Surrogate-model predictions

Within surrogate hybrid DFT (HSE06), Co migration by the interstitial mechanism in HfO2 in P21/c (monoclinic, charge +1) is found to have a migration barrier of 3 eV.

Diffusion of Zn-site Nb via Zn vacancies in zinc-blende ZnTe in F-43m (singly positive) was studied in ML-predicted hybrid DFT (HSE06), where its migration barrier equals 1.64 eV.

Within ML-estimated DFT (r2SCAN), Si migration by the interstitial mechanism in TiO2 in I41/amd (anatase, charge +2) is found to have a migration barrier of 1.35 eV.

Within estimated hybrid DFT (HSE06), migration of the Ta interstitial in zinc-blende ZnS in F-43m (net charge +5) is found to have a migration barrier of 2.15 eV.

Diffusion of O-site Si via O vacancies in bixbyite indium sesquioxide in Ia-3 (net charge 0) was studied in surrogate DFT (r2SCAN), where its migration barrier equals 2.53 eV.

Diffusion of Au-site S via Au vacancies in fcc gold in Fm-3m was studied in ML-predicted DFT (r2SCAN), where its migration barrier equals 0.26 eV.

Migration of the Cr interstitial in zinc-blende boron monoarsenide in F-43m (singly positive) was studied in surrogate DFT (r2SCAN), where its migration barrier equals 1.91 eV.

Migration of the Ta interstitial in corundum aluminium oxide in R-3c (singly positive) was studied in surrogate hybrid DFT (HSE06), where its migration barrier equals 2.79 eV.